Estimates for ideal, clean interfaces

surrogate r2SCAN+rVV10 run on L12 VIr3 (100)/monoclinic AlGa3N4 (010) [wurtzite (11-20)] interface (remark: this method failed a lab check: work of separation) finished: work of separation per unit area = 4.19 J m-2
surrogate r2SCAN+rVV10 run on NaTl-type LiGa (111)/trigonal TiSe2 (0001) interface finished: work of separation per unit area = 0.9 J m-2
surrogate r2SCAN+rVV10 run on hexagonal Ti2InN (0001)/tetragonal Sr2TiO4 (001) interface (remark: this method failed a lab check: work of separation) finished: work of separation per unit area = 1.21 J m-2
surrogate r2SCAN+rVV10 run on cubic YIr2 (111)/rhombohedral PtTe (0001) interface finished: work of separation per unit area = 2.19 J m-2
surrogate r2SCAN+rVV10 run on Pm-3m SrHg(110) on Pm-3m YPt3(100) finished: work of separation per unit area = 3.1 J m-2
surrogate r2SCAN+rVV10 run on trigonal AlPO4 (0001)/trigonal Se (10-10) interface finished: work of separation per unit area = 0.5 J m-2
surrogate r2SCAN+rVV10 run on hexagonal Hf5Si3 (10-10)/Pu2C3-type Y2C3 (100) interface finished: work of separation per unit area = 3.19 J m-2
surrogate r2SCAN+rVV10 run on Pm-3m SmRh(100) on Pm-3m YB6(110) finished: work of separation per unit area = 4.06 J m-2
surrogate r2SCAN+rVV10 run on hcp Tl (10-11)/cubic GaSb (110) interface (remark: this method failed a lab check: work of separation) finished: work of separation per unit area = 0.61 J m-2
surrogate r2SCAN+rVV10 run on hexagonal SrAg5 (10-10)/tetragonal SnO2 (101) interface (remark: this method failed a lab check: work of separation) finished: work of separation per unit area = 2.43 J m-2
surrogate r2SCAN+rVV10 run on tetragonal Nb5Si3 (101)/bcc Na (110) interface finished: work of separation per unit area = 1.28 J m-2
surrogate r2SCAN+rVV10 run on rhombohedral BaNiF6 (10-10)/triclinic Ca2V2O7 (101) interface finished: work of separation per unit area = 0.81 J m-2
surrogate r2SCAN+rVV10 run on tetragonal Hf3Si2 (111)/fcc Cu (100) interface finished: work of separation per unit area = 3.34 J m-2
surrogate r2SCAN+rVV10 run on hexagonal MoC (11-20)/cubic HfC (100) interface finished: work of separation per unit area = 2.63 J m-2
surrogate r2SCAN+rVV10 run on hexagonal Mg (0001)/rhombohedral KSmS2 (0001) interface (remark: this method failed a lab check: work of separation) finished: work of separation per unit area = 0.16 J m-2
surrogate r2SCAN+rVV10 run on tetragonal MnGa (001)/hexagonal Nb2GaC (10-10) interface finished: work of separation per unit area = 2.77 J m-2